| Formula | Symmetry | Case | Theory | Remark | Result |
|---|---|---|---|---|---|
| Sr$_9$As$_3$H$_2$I$_4$BrCl$_2$ | P-1, no. 2 | - | ML-r2SCAN+rVV10 | - | hole mass 5.5 m_e |
| TiZnBi$_2$ | P4/nmm, no. 129 | (113) surface | ML-r2SCAN+rVV10 | - | γ$_{surf}$ 0.57 J/m² |
| Sc7Ti14Fe5IrRu7 | Amm2 | - | ML-r2SCAN meta-GGA | - | electrical resistivity at 300 K 59 μΩ·cm |
| Na$_2$Se | Fm-3m, no. 225 | O substituting for Se, in the growth limit that most favours this defect | ML-r2SCAN+rVV10 with HSE06 band edges | further charges may be stable | defect formation enthalpy with the Fermi energy at midgap 0.99 eV |
| non-crystalline Se$_{60}$Sb$_{32}$Si$_8$ | - | - | ML-HSE06 hybrid DFT | a learned potential made the glass | estimated bandgap energy with band tails omitted 2.08 eV |
| Fm-3m ZrO2(111) on F-43m TbNiSb(110) | - | - | ML-r2SCAN+rVV10 with HSE06 band edges | 4f levels left out | VBO (ZrO$_2$ relative to TbNiSb) -3.89 eV |
| Rh$_5$Sn$_2$Ge | Pbam, no. 55 | - | ML-r2SCAN meta-GGA | - | bare plasma frequency ω$_{pl}$ 2.35 eV |
| Hf2SnO5 | Pca21 | (320) surface, from the bulk band edges | ML-HSE06 hybrid DFT | - | ionisation energy 5.79 eV |
| amorphous Zn52In31Sn17 oxide | - | - | ML-r2SCAN meta-GGA | a learned potential made the glass | zero-frequency dielectric constant 14.8 |
| CdMg2O3 | R3m | - | ML-r2SCAN meta-GGA | - | clamped-ion permittivity ε$_∞$ computed with the r2SCAN functional 3.75 |
| Zr3Si2 on GaAs(110) | - | - | ML-r2SCAN with HSE06 band edges | this method failed a lab check | barrier height Φ$_{Bn}$ 0.51 eV |
| non-crystalline La$_2$O$_3$-SiO$_2$-Al$_2$O$_3$ (molar ratio 34.7:61.1:4.2) | - | - | ML-r2SCAN meta-GGA | a learned potential made the glass | energy of formation -3.39 eV/atom |
| LiAg$_3$Sc$_4$Te$_8$ | P-4, no. 81 | temperature: 300 | ML-r2SCAN meta-GGA | - | isotopically pure average lattice thermal conductivity at 300 K (r2SCAN, BTE) 0.87 W/(m K) |
| W$_3$Os/a-HfO$_2$ | - | - | ML-r2SCAN meta-GGA | a learned potential made the glass | work of adhesion W$_{ad}$ for rigid separation 3.04 J/m² |
| Cs$_2$Yb$_3$Tl$_4$Ag$_3$F$_{18}$ | R3c, no. 161 | - | ML-r2SCAN+rVV10 | - | effective mass of electrons 48 m_e |
| Si$_{26}$H$_{26}$O$_2$N$_{10}$Mo$_{14}$ | P-1, no. 2 | (011) surface | ML-r2SCAN+rVV10 | - | γ$_{surf}$ 0.80 J/m² |
| CaGdYTe$_4$ | C2, no. 5 | - | ML-r2SCAN meta-GGA | - | electronic dielectric constant 7.79 |
| Rb$_2$SnF$_6$ | P4$_2$/mnm, no. 136 | - | ML-r2SCAN meta-GGA | - | electronic dielectric constant 1.96 |
| K$_{0.5}$Ag$_{0.5}$NbO$_3$/Ba$_{0.5}$Ca$_{0.5}$Hf$_{0.75}$Ge$_{0.25}$O$_3$ heterojunction on GdScO$_3$(001) | - | - | an ML model of a dielectric-dependent hybrid + spin-orbit coupling | this method failed a lab check | CBO (Ba$_{0.5}$Ca$_{0.5}$Hf$_{0.75}$Ge$_{0.25}$O$_3$ relative to K$_{0.5}$Ag$_{0.5}$NbO$_3$) 2.93 eV |
| ScAlTeO6 | P-31c | (0001) surface | ML-r2SCAN meta-GGA | - | γ$_{surf}$ 1.34 J/m² |
| K dissolved in Pd at 700 K | - | - | ML-r2SCAN meta-GGA | - | intergranular segregation free energy -0.94 eV |
| lead sulfide (100)/BaMg$_2$Sb$_2$ (0001) heterostructure | - | - | ML-r2SCAN+rVV10 with HSE06 band edges | - | VBO (PbS relative to BaMg$_2$Sb$_2$) -0.26 eV |
| Fd-3m MgAl2O4(100) on Amm2 BaTiO3(010) | - | - | ML-r2SCAN+rVV10 with HSE06 band edges | - | VBO (MgAl$_2$O$_4$ relative to BaTiO$_3$) -0.78 eV |
| hexagonal carbon (0001)/MgMoN$_2$ (10-12) contact | - | - | ML-r2SCAN+rVV10 with HSE06 band edges | this method failed a lab check | barrier height Φ$_{Bn}$ 1.11 eV |
| non-crystalline SiO$_2$-Bi$_2$O$_3$-ZnO-Al$_2$O$_3$ (molar ratio 40:18.7:35:6.2) | - | - | ML-r2SCAN meta-GGA | a learned potential made the glass | zero-frequency dielectric constant 12.7 |
| ThNAt | P4/nmm | temperature: 300 | ML-r2SCAN+rVV10 | - | isotopically pure average lattice thermal conductivity at 300 K (r2SCAN, BTE) 7.5 W/(m K) |
| Al$_2$SbTePbS$_2$ | Cmcm, no. 63 | - | ML-HSE06 hybrid DFT | - | electronic dielectric constant 8.4 |
| Cs$_3$Sr$_2$CaBr$_9$ | P2$_1$, no. 4 | - | ML-HSE06 hybrid DFT | - | estimated E$_{gap}$ 5.70 eV |
| (BF$_3$)(PF$_3$) | P1, no. 1 | - | ML-r2SCAN+rVV10 | - | effective mass of electrons 2.01 m_e |
| YIr/3C-SiC (110) | - | - | ML-r2SCAN with HSE06 band edges | this method failed a lab check | barrier height Φ$_{Bn}$ 0.59 eV |
| Sm$_2$CuO$_4$ | I4/mmm, no. 139 | - | ML-r2SCAN and HSE06 | - | ε$_s$ 16.9 |
| non-crystalline Al$_2$O$_3$-B$_2$O$_3$ (42 mol% B$_2$O$_3$, balance Al$_2$O$_3$) | - | - | ML-r2SCAN+rVV10 | a learned potential made the glass | mass density (ρ) 2.66 g/cm³ |